ML estimates for known or invented materials (not first-principles results).

When Ti2Nb3Mo2 [C2/m] is calculated with ML-r²SCAN, the plasma frequency ωp is 4.78 eV.